{"compound": "La6In3Ni3Ge8", "space_group": "P4/mbm", "method": "ML-r2SCAN meta-GGA", "universal elastic anisotropy index": 0.239}
{"compound": "tantalum tungsten selenide (TaWSe4)", "space_group": "P-6m2, no. 187", "method": "ML-r2SCAN+rVV10", "universal elastic anisotropy index": 5.1}
{"compound": "MgBe2Nb2In2S10", "space_group": "Imm2, no. 44", "method": "ML-r2SCAN meta-GGA", "universal elastic anisotropy index": 0.50}
{"compound": "hafnium zirconium platinum antimonide (HfZr2Pt4Sb4)", "space_group": "I-42m, no. 121", "method": "ML-r2SCAN meta-GGA", "universal elastic anisotropy index": 0.160}
{"compound": "Ca2AsH", "space_group": "P-6m2, no. 187", "method": "ML-r2SCAN+rVV10", "universal elastic anisotropy index": 0.180}
{"compound": "calcium lanthanum selenide (CaLa5Se6)", "space_group": "C2/m, no. 12", "method": "ML-r2SCAN+rVV10", "universal elastic anisotropy index": 2.84}
{"compound": "Zr-Zn-Sn-Mo compound Zr5ZnSn6Mo", "space_group": "P31m, no. 157", "method": "ML-r2SCAN meta-GGA", "universal elastic anisotropy index": 0.260}
{"compound": "La12PdPt4Rh7Au12", "space_group": "P-62m, no. 189", "method": "ML-r2SCAN meta-GGA", "universal elastic anisotropy index": 0.188}
{"compound": "Y-Hf-Zr-Ag compound Y2HfZr3Ag18", "space_group": "Pmm2, no. 25", "method": "ML-r2SCAN meta-GGA", "universal elastic anisotropy index": 0.80}
{"compound": "Sr-Pd-Rh compound Sr2PdRh", "space_group": "R3m, no. 160", "method": "ML-r2SCAN+rVV10", "universal elastic anisotropy index": 7.1}
{"compound": "TiCo3Ag4Sb4S16", "space_group": "Imma, no. 74", "method": "ML-r2SCAN meta-GGA", "universal elastic anisotropy index": 0.32}
{"compound": "La2ZrRhPt2Zn3", "space_group": "Amm2, no. 38", "method": "ML-r2SCAN meta-GGA", "universal elastic anisotropy index": 0.52}
{"compound": "Ba4Y6Bi2As4Pd", "space_group": "P-62m, no. 189", "method": "ML-r2SCAN+rVV10", "universal elastic anisotropy index": 0.237}
{"compound": "Ba-Au-Ga compound BaAu2Ga2", "space_group": "P4/nmm, no. 129", "method": "ML-r2SCAN meta-GGA", "universal elastic anisotropy index": 1.32}
{"compound": "SrBe2N2", "space_group": "I4/mcm", "method": "ML-r2SCAN meta-GGA", "universal elastic anisotropy index": 2.07}
{"compound": "La5Ni6B2Pd2Rh", "space_group": "P6/mmm, no. 191", "method": "ML-r2SCAN meta-GGA", "universal elastic anisotropy index": 0.252}
{"compound": "scandium gold germanide (Sc2AuGe2)", "space_group": "P4/mbm, no. 127", "method": "ML-r2SCAN meta-GGA", "universal elastic anisotropy index": 0.43}
{"compound": "calcium titanium oxide (Ca2TiO4)", "space_group": "P21/c, no. 14", "method": "ML-r2SCAN meta-GGA", "universal elastic anisotropy index": 0.61}
{"compound": "Mg-Ru compound MgRu2", "space_group": "Fd-3m, no. 227", "method": "ML-r2SCAN meta-GGA", "universal elastic anisotropy index": 0.245}
{"compound": "ZrS6Si2", "space_group": "P4/mmm, no. 123", "method": "ML-r2SCAN meta-GGA", "universal elastic anisotropy index": 3.6}
{"compound": "BaC2S2O6F6", "space_group": "C2/c, no. 15", "method": "ML-r2SCAN+rVV10", "universal elastic anisotropy index": 1.29}
{"compound": "magnesium rhodium antimonide (Mg2RhSb6)", "space_group": "Cmmm, no. 65", "method": "ML-r2SCAN meta-GGA", "universal elastic anisotropy index": 1.62}
{"compound": "CaLaAsSe", "space_group": "R3m, no. 160", "method": "ML-r2SCAN+rVV10", "universal elastic anisotropy index": 0.52}
{"compound": "Ti5AlCo4", "space_group": "P4/mmm", "method": "ML-r2SCAN meta-GGA", "universal elastic anisotropy index": 0.140}